Machine-learning estimates, not calculations

1. monoclinic HfO2 (P21/c), nearest-neighbour pair of an interstitial Cu atom and the Cr interstitial: surrogate HSE06 charge-neutral pair binding energy 1 eV